Approximate values from a learned model for possibly hypothetical materials

ML-DFT-r2SCAN predicts that In6Hf6Nb15N28 in P-3 has a crystallographic density Dx of 8.47 g/cc.

ML-DFT-r2SCAN gives La2Pd2Ge3 in Cmcm a VLT (10 nm film) of 25.0 %.

ML-r²SCAN+rVV10 predicts that CsK3Na4Mg3ZnS8 in P3m1 has an E_coh of 3.40 eV per atom.

ML-DFT-r2SCAN predicts that BaMnAs2O7 in P-1 has an electron DOS effective mass of 0.46 m₀.